These calculated values have been blurred a little, so none is exact.

Approximate HSE puts the (+3/-1) transition level above the valence band for a complex of Ta replacing Hf and C replacing O in HfZrO4 (Pc, ordered alloy) at about 3.3 eV.
In the case of single-layer GaTe supported on Tl (10-10), the ideal work of separation (unrelaxed) from approximate r2SCAN+rVV10 is 0.13 J/m2.
The table lists the approximate r2SCAN+rVV10 with HSE06 band edges electron barrier from GeSe into CsPbCl3 for cubic CsPbCl3 (110) deposited on orthorhombic GeSe (001) as -0.6 eV.
We consider a complex of Zr replacing Hf and Ta replacing Hf in o-HfO2 (Pca21), for which the approximate HSE metastable (-2/-3) triple acceptor level below the conduction band is about 1.04 eV.
The entry for a complex of an interstitial C atom and N on a lattice site in diamond cubic Si (Fd-3m) records the approximate HSE association energy (energy cost of separating the pair) for neutral pair from neutral constituents as about 3.72 eV.
For interstitial Cl at the Al0.25Ga0.75N/GaN(0001) interface (incorporated dose: 2.85x10^14 at/cm2) (remark: a nearly equal site gives another shift), we find the approximate r²SCAN E(solute at interface) − E(solute in bulk GaN) to be about -0.1 eV.
Approximate r²SCAN | S replacing As at the interface between Al0.5Ga0.5As and the GaAs(001) substrate (incorporated dose: 1.56x10^14 at/cm2) | E(solute at interface) − E(solute in bulk GaAs) | -0.1 eV
